Properties predicted by machine learning (not calculations).

We ran ML-DFT-r2SCAN on Al₂O₃ with a largely disordered Au₃W overlayer, with 7 interfacial O atoms per nm² (remark: a learned potential made the glass; this method failed a lab check) and found that its EWF is 6.1 eV.
When dilute-limit Co incorporation in Mo is calculated with ML-DFT-r2SCAN, the enthalpy of dissolution of the solute from its elemental form is 0.9 eV.
When a Mg dopant on an Al site (MgAl) in GdAlO₃ in R3̄c (optimal growth conditions for forming the defect) is calculated with ML-r2SCAN with HSE06 band edges (remark: further charges may be stable), the energy of defect formation with the Fermi level at the gap centre is -0.5 eV.
We ran ML-DFT-r2SCAN on a neutral Mn monovacancy (VMn) in Heusler Rh₂MnSi (Mn-rich growth conditions) and found that its formation energy E_f is 1.0 eV.
When a Ta(110) [Im3̄m] contact to NdN(100) [Fm3̄m] is calculated with ML-r2SCAN+rVV10 with HSE06 band edges (remark: this method failed a lab check; 4f levels left out), the Schottky barrier to the conduction band is -0.5 eV.
We ran ML-DFT-r2SCAN on Tm₂AlTe in Cmcm and found that its rigidity modulus is 41 GPa.
When PdCrTiO₆ in P4₂nm is calculated with ML-r2SCAN+U (remark: without LO-TO splitting), the highest phonon wavenumber at q = 0 (without LO–TO splitting) is 769 cm^-1.
We ran ML-r2SCAN+U on CaFe₂Nb₂O₉ in P222 and found that its estimated band gap is 2.4 eV.
When Cs on Ba's site in BaTe in Fm-3m is calculated with ML-DFT-HSE06 (remark: further charges may be stable), the charge-state transition level (-1/0) referenced to the VBM is 0.2 eV.
When Ba0.5Pb0.5TiO3/KTaO3 on SrZrO3(001) is calculated with an ML model of a dielectric-dependent hybrid with spin–orbit coupling (remark: this method failed a lab check), the E_v(first layer) - E_v(second layer) is 0.6 eV.
When the (100) surface plane of TiV₂Ga in F4̄3m is calculated with ML-DFT-r2SCAN, the ΔE_O* (r2SCAN) is -3.1 eV.
When the TaS₂/monolayer GaSe contact is calculated with ML-r2SCAN+rVV10 with HSE06 band edges (remark: this method failed a lab check), the Schottky barrier to the conduction band is 2.5 eV.
We ran ML-DFT-r2SCAN on Mg₁₄ZnMnO₁₆ in P4/mmm and found that its r2SCAN high-frequency relative permittivity is 3.2.
We ran ML-r2SCAN+rVV10 on BiCl₅ in Pnma and found that its estimated band gap is 2.3 eV.
We ran ML-r2SCAN+rVV10 on the Rh(110)/monolayer BiOI contact and found that its energy per unit area to separate the interface into unrelaxed slabs is 1.1 J/m^2.
When the CaSiO₃/monolayer WSe₂ interface is calculated with ML-r2SCAN with hybrid band edges (remark: a learned potential made the glass; this method failed a lab check), the E_c(insulator) - E_c(semiconductor) is 2.5 eV.